Rough figures, taken from calculations and perturbed at random

corundum aluminium oxide, diffusion of interstitial C, +4 charge state
functional: approximate DFT-HSE06
remark: r2SCAN's barrier changed by +0.65 eV from the smaller supercell to the larger, so it may not be converged in the cell's size
3D migration barrier: 3.9 eV